Estimated by a model fitted to DFT

Pm-3m LaZn(110) on C2/c ZnSiO3(100) was studied in estimated r2SCAN+rVV10 (remark: this method failed a lab check: work of separation), where its work of separation per unit area equals 2.7 J m-2.